Compound, Symmetry, Theory, Elastic constant (C44) [GPa]
intermetallic SrPt2Sn2, I4/mmm, ML-DFT (r2SCAN), 22.5